# Approximate values from a learned model for possibly hypothetical materials (not simulated directly)

[ML-r2SCAN] SrNi4Te (space group F-43m): largest site-resolved magnetic moment = 0.59 μ_B
[ML-r²SCAN+rVV10] scandium(III) sulfide (space group P21/m, #11), T/K = 300: frequency below which phonons contribute 50% of κ_L = 60.5 1/cm
[ML-r²SCAN+rVV10 shifted to the HSE06 gap] HgAgBr3 (space group Pmn21, #31): lowest photon energy with direct absorption coefficient α_dir ≥ 10 μm⁻¹ = 3.28 eV
[ML-r2SCAN] RhPdTe2 (space group P-3m1, #164): product of resistivity and electron mean free path along the most favourable axis = 11.9 ×10⁻¹⁶ Ω m²
[ML-r2SCAN] SmCdPb (space group P63/mmc): Pugh's ratio B/G = 1.75
[ML-r²SCAN+rVV10] PaDy2O5 (space group P4mm, #99): cohesive energy (E_coh) = 7.60 eV atom⁻¹
[ML-LDA] TaLuZn2O6 (space group Fm-3m, #225): mass density = 8.35 g/cc
[ML-r²SCAN+rVV10] Ga6ZrGe2O15 (space group C2/m, #12): net spin moment = 0.000 μ_B/atom
[ML-r2SCAN] NiCu2CoFe4P2 (space group Pn-3, #201): interconnect figure of merit ρλ = 22.0 ×10⁻¹⁶ Ω m²
[ML-r²SCAN+rVV10] YGe3(001) (Cmcm)/gold(100) (Fm-3m) interface: interfacial contact potential = -1.11 eV
[ML-r2SCAN] GaCuPtMn (space group F-43m, #216): reflectivity at 633 nm = 54.9 %
[ML-r²SCAN+rVV10] bismuth sulfide (space group P21/m, #11): F_vib(600 K) = -191 meV/atom
[ML-r2SCAN] NbPd6Au5 (space group R-3m): lowest principal unscreened plasma frequency = 3.28 eV
[ML-r²SCAN+rVV10] GaSr2TeAs (space group P21/m, #11): minimum reflectance of the dip = 24.9 %
[ML-r²SCAN+rVV10] Co6Te3As3Se5 (space group Cm, #8): E(lowest non-FM order) − E(FM) = 3 meV per magnetic atom
[ML-r²SCAN+U] RuAg4Ti2HfO10 (space group P3, #143): maximum spin moment within an atomic sphere = 1.17 μ_B